Surrogate-model predictions

Fm-3m SnTe(110) on F-43m ScPtSb(110) / estimated r2SCAN+rVV10 / work of separation: 1.45 J/m2
hexagonal ruthenium(10-11)/cubic YZn(110) interface / estimated r2SCAN+rVV10 / work of separation: 3.87 J/m2
body-centered cubic lithium(100)/orthorhombic perovskite neodymium scandate (101) interface / estimated r2SCAN+rVV10 (remark: this method failed a lab check: work of separation) / work of separation: 1.4 J/m2
hafnium(0001)/B-terminated scandium diboride (0001) (aluminium diboride structure) / estimated r2SCAN+rVV10 (remark: this method has passed no lab check, and failed one on pairs that react) / work of separation: 7.79 J/m2
monoclinic strontium germanate (11-1)/cubic praseodymium nitride (100) interface / estimated r2SCAN+rVV10 / work of separation: 0.66 J/m2
orthorhombic Ir2Si(100)/MgCu2-type HfMo2(110) interface / estimated r2SCAN+rVV10 / work of separation: 5.96 J/m2
monoclinic CuAl(10-1)/413 MAX phase AlTi4N3(0001) interface / estimated r2SCAN+rVV10 / work of separation: 3.95 J/m2
cubic HfRu(110)/face-centered cubic rhodium(111) interface / estimated r2SCAN+rVV10 / work of separation: 5.1 J/m2
hexagonal yttrium disilicide (10-10)/skutterudite iridium triarsenide (110) interface / estimated r2SCAN+rVV10 (remark: this method failed a lab check: work of separation) / work of separation: 2.04 J/m2
hexagonal LiPd(0001)/bct indium(101) interface / estimated r2SCAN+rVV10 / work of separation: 2.28 J/m2
cubic lithium sulfide (111)/trigonal Ge2As2Te5(0001) interface / estimated r2SCAN+rVV10 / work of separation: 0.35 J/m2
hexagonal titanium(10-10)/cubic lanthanum(100) interface / estimated r2SCAN+rVV10 / work of separation: 2.62 J/m2
orthorhombic BaAg2(011)/rhombohedral La4Ti3O12(0001) interface / estimated r2SCAN+rVV10 (remark: this method failed a lab check: work of separation) / work of separation: 1.02 J/m2
P63/mmc InSe(0001) on P21/m In6S7(101) / estimated r2SCAN+rVV10 / work of separation: 0.24 J/m2
cubic iron(110)/cubic cadmium telluride (110) interface / estimated r2SCAN+rVV10 (remark: this method failed a lab check: work of separation) / work of separation: 1.46 J/m2
iridium(001)/tantalum nitride (10−10) (tungsten carbide structure) / estimated r2SCAN+rVV10 (remark: this method has passed no lab check, and failed one on pairs that react) / work of separation: 3.15 J/m2
tetragonal BaZrN2(001)/tetragonal barium titanate (100) interface / estimated r2SCAN+rVV10 / work of separation: 2.94 J/m2
Pnma PtSi(100) on Pnnm FeSe2(010) / estimated r2SCAN+rVV10 (remark: this method failed a lab check: work of separation) / work of separation: 1.46 J/m2
A15 tungsten(110)/hexagonal titanium(0001) interface / estimated r2SCAN+rVV10 / work of separation: 5.63 J/m2
tetragonal Ir3Si(110)/Mn5Si3-type pentatitanium trisilicide (10-11) interface / estimated r2SCAN+rVV10 / work of separation: 6.14 J/m2
Fm-3m NbC(100) on P42/mnm IrO2(100) / estimated r2SCAN+rVV10 / work of separation: 2.96 J/m2
hexagonal niobium diselenide (0001)/orthorhombic OsAs2(010) interface / estimated r2SCAN+rVV10 (remark: this method failed a lab check: work of separation) / work of separation: 0.66 J/m2
tetragonal bismuth oxybromide (001)/tetragonal PZT 50/50 (100) [perovskite (110)] interface / estimated r2SCAN+rVV10 / work of separation: 0.35 J/m2
tetragonal Si3Ge(110) [diamond structure (100)]/orthorhombic strontium stannate (010) interface / estimated r2SCAN+rVV10 / work of separation: 2.72 J/m2
hexagonal niobium nitride (10-12)/monoclinic hafnium oxide (11-1) interface / estimated r2SCAN+rVV10 (remark: this method failed a lab check: work of separation) / work of separation: 2.45 J/m2
Fm-3m Ag(111) on Cmcm CaPtO3(110) / estimated r2SCAN+rVV10 (remark: this method failed a lab check: work of separation) / work of separation: 1.91 J/m2
hexagonal ruthenium(10-10)/B1 lithium fluoride (100) interface / estimated r2SCAN+rVV10 (remark: this method failed a lab check: work of separation) / work of separation: 0.62 J/m2
scheelite-type calcium tungstate (112)/rhombohedral bismuth telluride (0001) interface / estimated r2SCAN+rVV10 / work of separation: 0.28 J/m2
P21/c LaVO4(001) on P-6m2 GaSe(0001) / estimated r2SCAN+rVV10 / work of separation: 0.27 J/m2
tetragonal NiSi3P4(100)/pyroxene-type BiGaO3(100) interface / estimated r2SCAN+rVV10 / work of separation: 1.46 J/m2
tetragonal Nb4O5(100)/face-centered cubic rhodium(110) interface / estimated r2SCAN+rVV10 / work of separation: 4.41 J/m2
chromium(110)/ditungsten boride (101) (CuAl2 structure) / estimated r2SCAN+rVV10 (remark: this method has passed no lab check, and failed one on pairs that react) / work of separation: 4.59 J/m2